These calculated values have been blurred a little, so none is exact

| Crystal | System | Theory | Result |
|---|---|---|---|
| β-trisilicon tetranitride | carbon–aluminum defect pair (C_{N}–Al_{Si}) | approximate hybrid DFT (HSE06) | pair binding energy (Fermi level in the middle of the gap, positive means attraction) -1.4 eV |
| wurtzite gallium mononitride | silicon–silicon defect pair (Si_{Ga}–Si_{Ga}) | approximate hybrid DFT (HSE06) | pair binding energy (Si_{Ga}^{+} + Si_{Ga}^{+} ⇌ (Si_{Ga}–Si_{Ga})^{2+}, positive means attraction) -0.8 eV |